{"compound": "Sc2GeSe5", "space_group": "Pmm2, no. 25", "method": "ML-r²SCAN and r²SCAN+rVV10", "static dielectric constant ε0": 13.5}
{"compound": "CaBiS8NO6", "space_group": "C2221", "method": "ML-r2SCAN", "static dielectric constant ε0": 11.8}
{"compound": "Eu(H2PO4)2", "space_group": "I-4m2, no. 119", "method": "ML-r²SCAN and HSE06", "static dielectric constant ε0": 6.43}
{"compound": "SrS3", "space_group": "Aea2, no. 41", "method": "ML-r²SCAN and r²SCAN+rVV10", "static dielectric constant ε0": 10.3}
{"compound": "Ca2V3Cu3O13", "space_group": "C2", "method": "ML-r²SCAN+U and HSE06", "static dielectric constant ε0": 11.8}
{"compound": "ordered KGa0.5Al0.5Sn2", "space_group": "P21, no. 4", "method": "ML-r2SCAN", "static dielectric constant ε0": 23.1}
{"compound": "ordered Sc0.75Ga0.25N", "space_group": "P4/mmm, no. 123", "method": "ML-r2SCAN", "static dielectric constant ε0": 72}
{"compound": "Cs3Li2CuSeS2", "space_group": "Pmma, no. 51", "method": "ML-r²SCAN and PBEsol+U", "static dielectric constant ε0": 9.3}